Formula; Space group; Method; Shear modulus [GPa]
Al₃Tl₂Cr₃Fe₇Se₁₆; P2₁/c, #14; ML-DFT-r2SCAN; 17.7
AlF3; R-3c; ML-DFT-r2SCAN; 67
Cs2LiTlCl6; Fm-3m; ML-r2SCAN+rVV10; 14.3
Y₁₂Ni₆Si; Im3̄, #204; ML-DFT-r2SCAN; 25.6
TiRhZn2; Pmmn; ML-DFT-r2SCAN; 57
LaNbScO; P4/nmm, #129; ML-DFT-r2SCAN; 42.4
AcZrSbO₆; P312, #149; ML-r2SCAN+rVV10; 53
K2NaGaAs2; Ibam; ML-r2SCAN+rVV10; 16.0